1. CaTiN2 (R-3m, No. 166), neutral nitrogen vacancy defect (Vac_N), N-rich: ML-r²SCAN formation energy 2.1 eV
2. Y5Mo8W3C6N10 (R3m, No. 160), neutral carbon vacancy defect (Vac_C), C-rich: ML-r²SCAN formation energy 0.6 eV
3. La4AgN2 (Cmcm, No. 63), neutral nitrogen vacancy defect (Vac_N), N-rich: ML-r²SCAN formation energy 3.5 eV
4. Tm2Ge2O7 (C2, No. 5), neutral oxygen vacancy defect (Vac_O), O-rich: ML-r²SCAN formation energy 3.5 eV